{"compound": "P63mc PbI2 (0001) [4H polytype]/Pm-3m CsPbF3 (100) heterostructure", "method": "ML-r²SCAN+rVV10 with HSE06 band edges", "valence band offset ΔE_v (positive if lower in CsPbF3) [eV]": -1.96}
{"compound": "Cu4 Mg3 Ni2 Sn6", "space_group": "Cmcm", "method": "ML-r²SCAN", "ΔH_f [eV/atom]": -0.13}